Estimated by a model fitted to DFT

| Compound | Space group | System | Method | Remark | Result |
|---|---|---|---|---|---|
| wurtzite GaN | - | interstitial H next to interstitial Mn | ML-predicted HSE06 | shallow levels aren't counted | +2/+1 level, VBM-referenced 1.72 eV |
| Al2O3 | R-3c | Cr migration by the interstitial mechanism, corundum, charge +2 | ML-estimated HSE06 | - | migration barrier 3.72 eV |
| diamond cubic Si | Fd-3m | 1NN complex of B at a site normally held by Si with one K atom in an interstitial position | ML-HSE06 | - | binding energy of the complex formed via B_Si(-1) + K_i(+1) → B_Si–K_i(0) 0.35 eV |
| wurtzite AlN | - | first-neighbour pair formed by the Fe_i defect and Ca at a site normally held by Al | ML-predicted HSE06 | shallow levels aren't counted | 0/-1 thermodynamic level below the CBM 1.58 eV |
| monoclinic ZrO2 | P21/c | S_O substitution beside Na at a Zr site | estimated HSE06 | - | reaction energy gain for Na_Zr(-3) + S_O(0) → Na_Zr–S_O(-3) 0.67 eV |
| Ga2O3 | C2/m | +1 state of Fe_int, β-phase | ML-estimated r2SCAN | - | activation energy for migration 0.11 eV |
| monoclinic HfO2 | - | Se_O-Ni_i pair | ML-estimated HSE06 | - | charge-neutral pair binding energy 0.61 eV |
| 3C-SiC | - | F on Si's site next to Sr on C's site | estimated HSE06 | shallow levels aren't counted | E(+1/0) − E_VBM 1.37 eV |
| cuprite Cu2O | - | P on the O sublattice with the Mn_i defect as its nearest neighbour | estimated HSE06 | - | pair binding energy at total charge 0 1.16 eV |
| SiO2 | - | Cu in interstitial configuration [-1], α-quartz | estimated r2SCAN | - | migration enthalpy 0.24 eV |
| bulk 2H-MoS2 | - | complex of Sb replacing a Mo atom and an O atom at an interstitial site | ML-estimated HSE06 | shallow levels aren't counted | charge transition level (0/-1) below the conduction band minimum 1.42 eV |